Rough figures, taken from calculations and perturbed at random.

For a system consisting of a defect pair of a vacant C site and Si-site Ga (VC–GaSi) in 4H-carborundum (#186), the approximate HSE complex binding energy (neutral defects, > 0 is attractive) is 3.16 eV.
The complex binding energy (neutral defects, > 0 is attractive) for a defect pair of the O self-interstitial and the O self-interstitial (O_i–O_i) in α-aluminum(III) oxide, according to approximate HSE, is 0.21 eV.
The approximate HSE data give the complex binding energy (neutral defects, > 0 is attractive) for a defect pair of Zn-site Na and S-site Cl (NaZn–ClS) in zinc blende ZnS as 4.33 eV.
Checked the approximate HSE complex binding energy (neutral defects, > 0 is attractive) for a defect pair of a vacant Ga site and Ga-site Ca (VGa–CaGa) in monoclinic gallium sesquioxide (remark: Ca_Ga–v_Ga(0) can rearrange into a lower defect; Ca_Ga–v_Ga can rearrange into a lower defect; v_Ga can rearrange into a lower defect) and got about 2.52 eV.
